Properties predicted by machine learning for possibly hypothetical materials (not simulated directly):

formula & functional & remark & separation work [J m⁻²] \\
\hline
Fm-3m BaS(100) on Im-3m Cs(110) & ML-r²SCAN+rVV10 & this method failed a lab check & 0.33 \\